{"compound": "CaRh6InP3", "space_group": "P-6m2", "method": "ML-r2SCAN", "maximum plasma frequency [eV]": 3.19}